Output of a DFT surrogate for real and hypothetical materials (not first-principles results)

Q: What does ML-r2SCAN+rVV10 with HSE06 band edges give for CuPd(110) on YAlO3(001) (orthorhombic perovskite structure)?
A: The electron barrier is 3.94 eV.

Q: What does ML-r2SCAN+rVV10 with HSE06 band edges give for the Pt(111)/wolframite-structured ZnWO₄(010) interface?
A: The electron barrier is 1.29 eV.

Q: What does ML-r2SCAN+rVV10 with HSE06 band edges give for the W(110)/rutile-structured ZnF₂(100) interface?
A: The electron barrier is 1.64 eV.

Task: estimate the ML-r2SCAN+rVV10 with HSE06 band edges result for the Cr(110)/wolframite-structured InTaO₄(1̄11) interface.
Answer: electron barrier 1.41 eV

Q: What does ML-r2SCAN+rVV10 with HSE06 band edges give for the Pd(001)/ilmenite-structured ZnTiO₃(0001) interface?
A: The electron barrier is 2.43 eV.

Q: What does ML-r2SCAN+rVV10 with HSE06 band edges give for the AgMg(110)/γ-LiAlO2-structured LiAlO₂(100) interface?
A: The electron barrier is 1.75 eV.

Q: What does ML-r2SCAN+rVV10 with HSE06 band edges give for the CoAl(110)/fluorite-structured CeO₂(111) interface?
A: The electron barrier is 0.74 eV.

Q: What does ML-r2SCAN+rVV10 with HSE06 band edges give for Sb(0001) on MgO(110) (rock salt structure)?
A: The electron barrier is 3.89 eV.

Task: estimate the ML-r2SCAN+rVV10 with HSE06 band edges result for the Ag(001)/rutile-structured MgF₂(101) interface.
Answer: electron barrier 2.90 eV

Q: What does ML-r2SCAN+rVV10 with HSE06 band edges give for Pb(111) on SiO2(001) (α-cristobalite structure)?
A: The electron barrier is 3.27 eV.

Task: estimate the ML-r2SCAN+rVV10 with HSE06 band edges result for the Pt(001)/thortveitite-structured Y₂Si₂O₇(111) interface.
Answer: electron barrier 3.26 eV

Q: What does ML-r2SCAN+rVV10 with HSE06 band edges give for Tl(0001) on Nb2O5(111) (B-type pentoxide structure)?
A: The electron barrier is 0.50 eV.

Q: What does ML-r2SCAN+rVV10 with HSE06 band edges give for Cr(110) on LiTaO3(10−10) (lithium niobate structure)?
A: The electron barrier is 0.82 eV.

Q: What does ML-r2SCAN+rVV10 with HSE06 band edges give for RuAl(110) on LaGaO3(100) (orthorhombic perovskite structure)?
A: The electron barrier is 1.93 eV.

Task: estimate the ML-r2SCAN+rVV10 with HSE06 band edges result for the Pt₃Sn(111)/HfO₂(001) (baddeleyite type) interface.
Answer: electron barrier 2.17 eV

Task: estimate the ML-r2SCAN+rVV10 with HSE06 band edges result for Pt(111) on LiYF4(112) (scheelite structure).
Answer: electron barrier 5.24 eV

Q: What does ML-r2SCAN+rVV10 with HSE06 band edges give for the CuPd(110)/HfO₂(111) (baddeleyite type) interface?
A: The electron barrier is 2.16 eV.

Q: What does ML-r2SCAN+rVV10 with HSE06 band edges give for AgMg(110) on BaSO4(100) (baryte structure)?
A: The electron barrier is 2.41 eV.

Task: estimate the ML-r2SCAN+rVV10 with HSE06 band edges result for the NiAl(110)/Hf-terminated orthorhombic perovskite-structured SrHfO₃(101) interface.
Answer: electron barrier 2.50 eV

Q: What does ML-r2SCAN+rVV10 with HSE06 band edges give for Co(0001) on ZnO(10−10) (wurtzite structure)?
A: The electron barrier is 0.14 eV.

Task: estimate the ML-r2SCAN+rVV10 with HSE06 band edges result for the Cu(001)/Sn-terminated orthorhombic perovskite-structured SrSnO₃(010) interface.
Answer: electron barrier 0.92 eV

Task: estimate the ML-r2SCAN+rVV10 with HSE06 band edges result for the Sb(0001)/wurtzite-structured AlN(112̄0) interface.
Answer: electron barrier 3.38 eV

Task: estimate the ML-r2SCAN+rVV10 with HSE06 band edges result for the Cu(001)/rock salt-structured KBr(110) interface.
Answer: electron barrier 2.07 eV

Task: estimate the ML-r2SCAN+rVV10 with HSE06 band edges result for Sn(100) on AlF3(11−20) (rhombohedral trifluoride structure).
Answer: electron barrier 1.35 eV